CaSnSO6 (space group No. 163) by ML-r²SCAN → double refraction 0.190
cesium germanide (Cs2Ge3) (space group No. 69) by ML-r2SCAN and r2SCAN+rVV10 → double refraction 0.411
NaLiC3O2 (space group Pmmm) by ML-HSE → double refraction 0.304
lanthanum scandium oxide (La3ScO6) (space group No. 148) by ML-r2SCAN0, of the electrons alone, at long wavelengths → double refraction 0.026
cobalt manganese oxide (Co2Mn3O8) (space group No. 147) by ML-HSE06, on the structure from r2SCAN+U, of the electrons alone, at long wavelengths → double refraction 0.343
Zn2SeF2 (space group No. 115) by ML-HSE → double refraction 0.102
Cs2NaMnF6 (space group C2/m) by ML-HSE → double refraction 0.022
YSeF (space group No. 194) by ML-HSE → double refraction 0.117